Estimates, from a fitted model

Columns: ML-estimated band gap [electronvolts]; ML-estimated Debye characteristic temperature [kelvin]; ML-estimated room-temperature thermal conductivity [W/(m K)]; ML-estimated modulus of compression [GPa]
NaGaS₂ (sodium gallium sulfide): 3.55, 270, 3.5, 36.0
Au₀.₉Bi₀.₁CsI₄O₁₂: 2.50, 190, 1.0, 28.2
Tb₂EuO₄ (terbium europium oxide) (Pnma): 2.34, 370, 2.4, 122
Nb₂PtS₆ (niobium platinum sulfide): 0.76, 260, 14, 52
Mg₀.₃₃Mn₀.₆₇GeN₂: 2.68, 560, 9, 160
Rb₄Sb₂PtCl₁₂: 2.00, 160, 0.43, 15.9
BaS0.9Se0.1 (Pnma): 3.50, 240, 2.7, 45.7
Cu₂GeSe₀.₈S₂.₂ (Imm2): 1.46, 300, 1.6, 75